Machine-learning estimates, not calculations

Fm-3m LaS(100) on P4/nmm LaOF(001) by ML-estimated r²SCAN+rVV10 (remark: this method failed a lab check: work of separation) -> work of separation (WoS) 1.5 J/m2
Mg2Ge (110) with a Pt2Ge3 (100) overlayer by ML-estimated r²SCAN+rVV10 (remark: this method failed a lab check: work of separation) -> work of separation (WoS) 1.9 J/m2